ML estimates (not simulated directly)

MgBi11Fe (C2/m) was studied in ML-r2SCAN, where its predicted band gap equals 0.00 eV. LaTl5SiPbSe7 (P-1) was studied in ML-r2SCAN+rVV10, where its predicted band gap equals 1.52 eV.